Surrogate-model predictions

{"formula": "GaN", "sg": "P63mc", "case": "interstitial titanium diffusion, wurtzite, q = 0", "xc": "estimated DFT-r2SCAN", "migration barrier [eV]": 1.77}
{"formula": "ZrO2", "sg": "P21/c", "case": "interstitial gold diffusion, monoclinic, q = +1", "xc": "surrogate DFT-HSE06", "migration barrier [eV]": 2.04}
{"formula": "Ni", "sg": "Fm-3m", "case": "phosphorus–vacancy pair moving on the nickel sublattice, fcc", "xc": "estimated DFT-r2SCAN", "migration barrier [eV]": 1.21}
{"formula": "SiC", "sg": "P63mc", "case": "lutetium–vacancy pair moving on the carbon sublattice, 4H, q = +1", "xc": "ML-estimated DFT-r2SCAN", "migration barrier [eV]": 5.96}